Estimates for ideal, clean interfaces

According to surrogate r2SCAN+rVV10, I4/mmm Tb2O2Te(103) on Pa-3 PtAs2(110) has a work of separation W_sep of 0.9 J/m2.
At the surrogate r2SCAN+rVV10 level, Fm-3m Au(100) on Fm-3m Ag(110) shows a work of separation W_sep of 2.4 J/m2.
According to surrogate r2SCAN+rVV10, Al(001) in contact with Si-terminated La2SiO5(010) (X1 oxyorthosilicate structure) (remark: this method failed a lab check: a work of adhesion's change between two substrates) has a work of separation W_sep of 1 J/m2.
According to surrogate r2SCAN+rVV10, Fm-3m Cu(110)/Cmcm SrSn(010) has a work of separation W_sep of 1.5 J/m2.
According to surrogate r2SCAN+rVV10, Pm-3m YPt3(110)/R-3m Ba3Nb2O8(01-12) (remark: this method failed a lab check: work of separation) has a work of separation W_sep of 1.5 J/m2.
According to surrogate r2SCAN+rVV10, R-3m Pt2Te3(0001) on Pbcn W2C(101) has a work of separation W_sep of 2.1 J/m2.
At the surrogate r2SCAN+rVV10 level, I4/mcm Cr5B3(001)/P6_3/mmc Hf(0001) shows a work of separation W_sep of 5.2 J/m2.
At the surrogate r2SCAN+rVV10 level, Pm-3m NdCd(100)/P-62m Pt2Ge(10-10) shows a work of separation W_sep of 4 J/m2.
According to surrogate r2SCAN+rVV10, Fm-3m Pt(111)/Pbca HfO2(011) (remark: this method failed a lab check: work of separation) has a work of separation W_sep of 1.6 J/m2.
According to surrogate r2SCAN+rVV10, Ag(001) in contact with ZrN(110) (rock salt structure) (remark: this method has passed no lab check, and failed one on pairs that react) has a work of separation W_sep of 2.1 J/m2.
At the surrogate r2SCAN+rVV10 level, P6_3/mmc Pm(0001)/P3_221 SiO2(01-11) (remark: this method failed a lab check: work of separation) shows a work of separation W_sep of 2.1 J/m2.
According to surrogate r2SCAN+rVV10, I-4 Cu2ZnSnS4(100)/F-43m BeSe(110) has a work of separation W_sep of 0.6 J/m2.
According to surrogate r2SCAN+rVV10, CoAl(110) in contact with MoSi2(101) (molybdenum disilicide structure) (remark: this method has passed no lab check, and failed one on pairs that react) has a work of separation W_sep of 4.2 J/m2.
At the surrogate r2SCAN+rVV10 level, Pnma LaScO3(100)/Cmc2_1 HfGeTe4(010) shows a work of separation W_sep of 0.4 J/m2.
At the surrogate r2SCAN+rVV10 level, P63/mmc Co(0001) on R-3m SrSn2As2(0001) shows a work of separation W_sep of 1.4 J/m2.
According to surrogate r2SCAN+rVV10, Fm-3m BaF2(111) on P63/mmc SrCuAs(10-12) has a work of separation W_sep of 0.6 J/m2.
At the surrogate r2SCAN+rVV10 level, I4/mcm TiSb2(101) on Pnma PtSi(011) shows a work of separation W_sep of 1.7 J/m2.
At the surrogate r2SCAN+rVV10 level, Im-3m Ta(100)/P4_2/mnm Bi2MgO6(100) (remark: this method failed a lab check: work of separation) shows a work of separation W_sep of 6.2 J/m2.
According to surrogate r2SCAN+rVV10, Fm-3m Al(111)/Pnma MoGe2(001) has a work of separation W_sep of 3.1 J/m2.
According to surrogate r2SCAN+rVV10, C2/m TiO(001)/Pm-3m FeNi3(100) has a work of separation W_sep of 3.5 J/m2.
At the surrogate r2SCAN+rVV10 level, P6_3/mmc Ru(0001)/Fm-3m KBr(100) (remark: this method failed a lab check: work of separation) shows a work of separation W_sep of 0.5 J/m2.
According to surrogate r2SCAN+rVV10, Pnnm CrB4(101)/P4/nmm SnO(001) (remark: this method failed a lab check: work of separation) has a work of separation W_sep of 1.6 J/m2.
According to surrogate r2SCAN+rVV10, Cmcm FeAl6(001)/Pm-3n Nb3Pt(111) has a work of separation W_sep of 4.3 J/m2.
According to surrogate r2SCAN+rVV10, Pm-3m Ti3AlC(100)/P6_3/mmc Ta2GaC(0001) has a work of separation W_sep of 4.5 J/m2.
At the surrogate r2SCAN+rVV10 level, Pnma TlF3(101)/I4_1/a SrWO4(112) shows a work of separation W_sep of 1.4 J/m2.
According to surrogate r2SCAN+rVV10, P6_3/mmc Zn(10-10)/R-3m CaGa2As2(10-14) (remark: this method failed a lab check: work of separation) has a work of separation W_sep of 0.9 J/m2.
According to surrogate r2SCAN+rVV10, P63/mmc NiSb(10-10) on F-43m AlP(110) (remark: this method failed a lab check: work of separation) has a work of separation W_sep of 0.8 J/m2.
At the surrogate r2SCAN+rVV10 level, Pm-3n Nb3Au(111) on P63/mmc Tl(10-11) shows a work of separation W_sep of 2 J/m2.
According to surrogate r2SCAN+rVV10, Pm-3m TiRu(100)/Pnma YAlO3(110) (remark: this method failed a lab check: work of separation) has a work of separation W_sep of 2.1 J/m2.
At the surrogate r2SCAN+rVV10 level, P-62m Pt2Ge(11-21)/Fm-3m Au(111) shows a work of separation W_sep of 2.3 J/m2.
According to surrogate r2SCAN+rVV10, Ca(111) in contact with HfC(001) (rock salt structure) (remark: this method has passed no lab check, and failed one on pairs that react) has a work of separation W_sep of 1.7 J/m2.
At the surrogate r2SCAN+rVV10 level, P4_2/mmc PtS(100)/Fm-3m ZrO2(111) shows a work of separation W_sep of 1 J/m2.